# Approximate values from a learned model

crystal; symmetry; theory; highest phonon frequency [cm-1]
PSCl; P3m1; ML-r2SCAN+rVV10; 551
Sc2TeS2; Fdd2; ML-r2SCAN; 375
orthorhombic CaSn2O5; Pmmn; ML-r2SCAN+rVV10; 779
tetragonal LiAgMnI4; I-4; ML-r2SCAN+U+rVV10; 308
cubic BaNi2; Fd-3m; ML-r2SCAN; 201
monoclinic TeP8Se3S24; C2/m; ML-r2SCAN+rVV10; 655
trigonal MgCd4Se5; P3m1; ML-r2SCAN; 304
monoclinic Ag2B2Te3S; C2; ML-r2SCAN+rVV10; 666
trigonal Ba3Y2Ge4O14; P321; ML-r2SCAN; 850
perovskite HoCoO3; -; ML-r2SCAN+U; 702
tetragonal PtRhAsO6; P42nm; ML-r2SCAN+U; 778
orthorhombic NaN3O8; Pmmn; ML-r2SCAN; 1681
monoclinic Ga2Si2O7; C2/c; ML-r2SCAN; 1180
rhombohedral Y2ZnPtO6; R-3; ML-r2SCAN; 679
tetragonal Mg8AlCuTe8Se2; I-4m2; ML-r2SCAN; 337
Ag2BeSiSe4; I-4; ML-r2SCAN+rVV10; 496
NaFe4(PO4)3; R3c; ML-r2SCAN; 1169
orthorhombic Nd3AlO6; Cmc21; ML-r2SCAN; 766
orthorhombic NiH9C4Br4N5; Pnnm; ML-r2SCAN+rVV10; 3634
cubic ZnSc2Se4; Fd-3m; ML-r2SCAN; 308
cubic Co2TiAl; Fm-3m; ML-r2SCAN; 391
orthorhombic RuTiGaF6; Pmm2; ML-r2SCAN; 609
orthorhombic SrP2; Pnma; ML-r2SCAN+rVV10; 461
orthorhombic Co2CdGeSe2O2; Fmm2; ML-r2SCAN; 617